Estimates, from a fitted model

# ML-estimated characteristic Debye temperature [K]; ML-estimated enthalpy of formation ΔH_f [eV/atom]; ML-estimated volume per atom [Å³]; ML-estimated coefficient of thermal conductivity [W/(cm K)]
Nb7F3, 358 -1.17 15.3 0.185
Gd2 Ir2 S7, 296 -1.31 18.9 0.0410
Tl0.5K0.5Cr5Se8, 243 -0.75 21 0.0139
Pd1 S1 Sc1, 290 -1.37 16.7 0.104
Ba1 Pt1 Ti1, 173 -0.66 26 0.0193
Mn1 Nb1 Ti1, 369 -0.13 15.6 0.174
MgB1.896O0.104, 1018 -0.37 9.7 0.59
BaFe0.6Mn1.4Bi2, 164 -0.39 29 0.0130
Hf1 Ir1 Sb1, 274 -1.02 20 0.075
Al9 Cu1 La1 Rh2, 449 -0.58 17.1 0.227
cubic Cd3 Ge3 In2 O12 (space group Ia-3d, No. 230), 406 -1.82 12.3 0.0443
Fe17 Hf2, 388 -0.08 12.9 0.156
Ca2 O4 Rh1, 434 -2.33 12.3 0.0365
BRh3 (space group I-4), 360 -0.24 11.9 0.181
Mn4Al3Si3B4, 675 -0.34 10.7 0.122
LaSr0.24Ba0.76NiO4, 359 -2.69 13.8 0.0307
LuZn2Bi2, 176 -0.35 27 0.0240
La16 Pd3 Sc4, 158 -0.28 32 0.0080
Cr1 S2 Ta1, 325 -1.04 15.6 0.0467
Pd0.2Rh0.8, 441 0.02 13.9 1.13
As4 Ga2 Ni4 P4 Sr5, 280 -0.89 21 0.100
Bi1 Ge2 N5, 388 0.26 13.8 0.094
Cd2 Ir2 O7, 407 -1.05 11.8 0.0461
Cr1 Mo5 S4 Se4, 257 -0.70 18.7 0.0197
Pt0.99Pd0.01, 239 0.02 15.1 0.68
F4 Ni1 Rb2, 313 -2.71 16.5 0.0220
Dy1 S6 Yb3, 267 -2.23 23 0.0142
As2 Ba1 Cr1 Ru1, 257 -0.68 21 0.055
Nb2Ge2Fe, 436 -0.41 15.3 0.057
Re0.84Mo0.16, 369 0.01 14.9 0.283
Cs1 Ni2 S2, 198 -0.76 22 0.0360
Cr1 Nd1 Si3, 381 -0.54 16.8 0.052